Machine-learning estimates, not calculations

Calculations on Cr at an interstitial site neighboring vanadium at an interstitial site in 4H-silicon carbide with ML-estimated HSE06 (remark: shallow levels aren't counted) yield a (+1/0) donor level above the valence band of 2.39 eV.